Provenance: each value below was estimated by a machine-learned model emulating the named method, and none was calculated or measured. Some random noise has been added.

For the Ni interstitial located at the Si(001)/Ni$_{4}$B$_{3}$ boundary (remark: an idealized interface), we find the surrogate r²SCAN bulk-to-interface segregation energy to be -1.0 eV.
[surrogate r²SCAN] The interfacial segregation energy for an extra F atom between lattice sites at the Ag$_{3}$Sn (relaxed from COD 9011118)/Si(001) interface (remark: an idealized interface) is -1.5 eV.
For the interfacial dopant segregation energy for HfW$_{2}$ on Si(110) with the Mg_Si substitutional defect at the interface (remark: an idealized interface), the surrogate r²SCAN value is about -3.2 eV.
With the surrogate r²SCAN functional, the segregation energy per dopant atom for an interface between K and Si(001) containing the Co_i defect (remark: an idealized interface) works out to -0.4 eV.
Within the surrogate r²SCAN approximation, the segregation energy per dopant atom for an extra Ta atom between lattice sites at the plane of contact between ZrMo$_{2}$ and Si(111) (remark: an idealized interface) takes the value about -2.25 eV.
Density functional theory with surrogate r²SCAN puts the interfacial segregation energy for Pt at an interstitial site at the interface between Sn and Si(111) (remark: an idealized interface) at about -2.32 eV.
Going by surrogate r²SCAN, the best-site segregation energy (interface minus semiconductor interior) for the H interstitial at the buried interface of Eu (bcc)-covered SiGe(001) (remark: an idealized interface) should be -3.3 eV.
With exchange and correlation described by surrogate r²SCAN, the energy of segregation (dopant at the optimal interface site minus dopant in the semiconductor) for the Rh$_{2}$Sb (relaxed from COD 7222905)/Si(001) interface with the Be_Si substitutional defect (remark: an idealized interface) is about -1.53 eV.
The surrogate r²SCAN bulk-to-interface segregation energy for N at a site normally held by Si at the boundary between Si(110) and a film of Zr$_{3}$Cu$_{4}$Si$_{2}$ (remark: an idealized interface) is -2.2 eV.
The predicted segregation energy (dopant energy at the best interface site minus that inside the semiconductor) for the Ag interstitial at the junction of a-SiO$_{1.22}$N$_{0.52}$ and SiGe(001) (remark: an idealized interface; a learned potential made the glass), using surrogate r²SCAN, is about -3.6 eV.
